# Estimates from a network trained on simulations for possibly hypothetical materials

When a dilute S solute in Ag in Fm-3m is calculated with ML-DFT (r2SCAN), the solution energy referenced to the solute's elemental chemical potential is 0.40 eV. We ran ML-r2SCAN with HSE06 band edges on PdH on H-terminated diamond(111) (remark: this method failed a lab check) and found that its barrier height ΦBn is 4.75 eV. When the point defect v_S in pyrite-type S2Zn (at the defect's most favorable μ limit) is calculated with ML-r2SCAN with HSE06 band edges (remark: further charges may be stable), the formation energy ΔEf with the Fermi level at the center of the bandgap is 0.82 eV. When Ta(110) on top of ruthenium diboride-type RuB2(110) is calculated with ML-r2SCAN+rVV10 (remark: this method failed a lab check), the W_sep is 5.18 J m⁻². We ran ML-r2SCAN+rVV10 with HSE06 band edges on Fm-3m LaTe(100) on Fddd RuAl2(111) (remark: this method failed a lab check) and found that its barrier height ΦBn is 0.82 eV. We ran ML-DFT (r2SCAN) on Mg2O7Ta2 in Cmcm and found that its effective mass of holes is 2.13 mₑ. When amorphous AlTaSe4 on GaAs is calculated with ML-r2SCAN with hybrid band edges (remark: a learned potential made the glass; this method failed a lab check), the conduction-band offset (AlTaSe4 minus GaAs) is 1.09 eV. When amorphous (SnO2)0.44(ZnO)0.26(SiO2)0.17(TiO2)0.13 is calculated with ML-DFT (r2SCAN) (remark: a learned potential made the glass), the static k value is 13.3.